Estimates for ideal, clean interfaces

With estimated r2SCAN+rVV10, we obtain for a tetragonal TiGa<sub>3</sub>(101)/TiAl3-type NbGa<sub>3</sub>(001) junction a separation work of 2.74 J/m².

Calculations on a hexagonal Zr<sub>3</sub>Al<sub>3</sub>C<sub>5</sub>(0001)/orthorhombic YGe<sub>3</sub>(001) junction with estimated r2SCAN+rVV10 yield a separation work of 2.15 J/m².

Calculations on P4/mmm MnPd(110) on F-43m InP(111)A with estimated r2SCAN+rVV10 (remark: this method failed a lab check: work of separation) yield a separation work of 1.99 J/m².

With estimated r2SCAN+rVV10, we obtain for a body-centered cubic Ta(110)/monoclinic TaSb<sub>2</sub>(10-1) junction a separation work of 2.54 J/m².

Calculations on a tetragonal TiGa<sub>3</sub>(001)/cubic CdSe(100) junction with estimated r2SCAN+rVV10 (remark: this method failed a lab check: work of separation) yield a separation work of 1.65 J/m².

With estimated r2SCAN+rVV10, we obtain for a CaCu5-type ThIr<sub>5</sub>(10-10)/cubic LuRh<sub>2</sub>(111) junction a separation work of 4.38 J/m².

Calculations on R-3c IrF3(10-14) on P-4m2 AlInP2(100) [zincblende (110)] with estimated r2SCAN+rVV10 yield a separation work of 2.91 J/m².

Calculations on an orthorhombic Nb<sub>2</sub>B<sub>3</sub>(111)/δ-TaNi<sub>3</sub>(010) junction with estimated r2SCAN+rVV10 yield a separation work of 4.48 J/m².

With estimated r2SCAN+rVV10, we obtain for a cubic ScPtSb(110)/α-CaF<sub>2</sub>(110) junction a separation work of 0.8 J/m².

With estimated r2SCAN+rVV10, we obtain for an orthorhombic Sr<sub>3</sub>GeO(100)/trigonal La<sub>2</sub>O<sub>2</sub>Se(0001) junction a separation work of 0.62 J/m².

Calculations on a trigonal AlPO<sub>4</sub>(0001)/trigonal GaAsO<sub>4</sub>(0001) junction with estimated r2SCAN+rVV10 yield a separation work of 2.27 J/m².

With estimated r2SCAN+rVV10, we obtain for a tetragonal MgSiAs<sub>2</sub>(101)/tetragonal AgGaS<sub>2</sub>(101) junction a separation work of 0.87 J/m².

With estimated r2SCAN+rVV10, we obtain for R-3c NaNO3(10-11) on P63mc GaN(11-20) a separation work of 0.57 J/m².

With estimated r2SCAN+rVV10, we obtain for a γ-Ni(100)/cubic spinel ZnAl<sub>2</sub>S<sub>4</sub>(100) junction (remark: this method failed a lab check: work of separation) a separation work of 2.58 J/m².

Calculations on a cubic SrMg(100)/hexagonal NbAu<sub>2</sub>(11-20) junction with estimated r2SCAN+rVV10 yield a separation work of 2.77 J/m².

With estimated r2SCAN+rVV10, we obtain for a tetragonal FePt(101)/orthorhombic Ru<sub>2</sub>Si(010) junction a separation work of 3.79 J/m².

Calculations on a cubic CdF<sub>2</sub>(110)/orthorhombic Ca<sub>3</sub>SiO(100) junction with estimated r2SCAN+rVV10 yield a separation work of 2.36 J/m².

Calculations on an orthorhombic AgCu<sub>2</sub>PS<sub>4</sub>(110)/orthorhombic OsP<sub>2</sub>(010) junction with estimated r2SCAN+rVV10 yield a separation work of 0.94 J/m².

Calculations on a hexagonal MnBi(10-10)/high-temperature BaSiO<sub>3</sub>(001) junction with estimated r2SCAN+rVV10 (remark: this method failed a lab check: work of separation) yield a separation work of 0.35 J/m².

With estimated r2SCAN+rVV10, we obtain for a tetragonal WSi<sub>2</sub>(101)/L12 Ni<sub>3</sub>Si(111) junction a separation work of 4.12 J/m².

Calculations on an orthorhombic KAuO<sub>2</sub>(001)/tetragonal CuInSe<sub>2</sub>(103) junction with estimated r2SCAN+rVV10 yield a separation work of 0.43 J/m².

Calculations on the Hf(0001)/orthorhombic perovskite-type LaInO<sub>3</sub>(001) interface with estimated r2SCAN+rVV10 (remark: this method failed a lab check: a work of adhesion's change between two substrates) yield an ideal work of separation (W<sub>sep</sub>) of 3.93 J/m².

With estimated r2SCAN+rVV10, we obtain for Li(110) on W2C(101) (ζ-Fe2N structure) (remark: this method has passed no lab check, and failed one on pairs that react) an ideal work of separation (W<sub>sep</sub>) of 2.58 J/m².

Calculations on a 3C-Ag(110)/body-centered cubic Ag<sub>3</sub>PO<sub>4</sub>(100) junction with estimated r2SCAN+rVV10 (remark: this method failed a lab check: work of separation) yield a separation work of 1.5 J/m².

Calculations on Cmcm Nb2B3(010) on P4/mmm FeNi(001) with estimated r2SCAN+rVV10 yield a separation work of 4.14 J/m².

Calculations on Cmc21 Cs2Se3(010) on P4/nmm NdOBr(001) with estimated r2SCAN+rVV10 yield a separation work of 0.21 J/m².

Calculations on Fm-3m PbTe(110) on Pa-3 MgSe2(110) with estimated r2SCAN+rVV10 yield a separation work of 0.8 J/m².

With estimated r2SCAN+rVV10, we obtain for an orthorhombic GeSe(001)/monoclinic Zn<sub>2</sub>V<sub>2</sub>O<sub>7</sub>(021) junction a separation work of 0.37 J/m².

With estimated r2SCAN+rVV10, we obtain for a cubic ScS(100)/spinel MgSc<sub>2</sub>S<sub>4</sub>(110) junction (remark: this method failed a lab check: work of separation) a separation work of 0.59 J/m².

Calculations on I4/mmm In(101) on Pm-3m YbPd(110) with estimated r2SCAN+rVV10 yield a separation work of 1.86 J/m².

With estimated r2SCAN+rVV10, we obtain for a cubic NaBr(110)/cubic AlAs(110) junction a separation work of 0.72 J/m².

With estimated r2SCAN+rVV10, we obtain for Pnnm RuAs2(010) on I-42d CuAlTe2(103) a separation work of 1.03 J/m².